Machine-learning estimates, not calculations

## Pnma Co2Si(001) deposited on Fm-3m Th(100)
ML-estimated r2SCAN+rVV10 results
W_sep: 3.81 J m-2